Task: estimate the ML-r2SCAN result for Fe2Se9Ru (P-3m1).
Answer: lead of parallel spins over the best other order -35 meV per magnetic atom